Machine-learning estimates, not calculations

surrogate hybrid DFT (HSE06) gives the chromium–carbon complex (Cr_i–C_i) in 4H-SiC a complex binding energy (energy released on pairing) for EF = Ev + Eg/2 of 2.32 eV.